Machine-learning estimates, not calculations

monoclinic HfO2 (P21/c), As on Hf's site next to Si on Hf's site by estimated HSE06 (remark: shallow levels aren't counted) => trap level E_t − E_v (+2/+1) 0.56 eV
corundum (Al2O3), Sn replacing Al adjacent to Ta replacing Al by surrogate HSE06 (remark: shallow levels aren't counted) => trap level E_t − E_v (-1/-2) 7.52 eV
monoclinic hafnium zirconium oxide (HfZrO4) (Pc), F replacing O adjacent to Cu in an interstitial position, an ordered alloy by estimated HSE06 (remark: shallow levels aren't counted) => trap level E_t − E_v (0/-1) 5.17 eV
alpha-quartz SiO2, Zn replacing Si adjacent to H in an interstitial position by ML-predicted HSE06 (remark: shallow levels aren't counted) => trap level E_t − E_v (0/-1) 1.54 eV
gallium nitride (GaN), missing Ga atom adjacent to a native N interstitial by ML-predicted HSE06 (remark: shallow levels aren't counted) => trap level E_t − E_v (0/-1) 2.23 eV
4H-SiC, Mg replacing Si adjacent to Cl in an interstitial position by ML-HSE06 (remark: shallow levels aren't counted) => trap level E_t − E_v (0/-1) 0.88 eV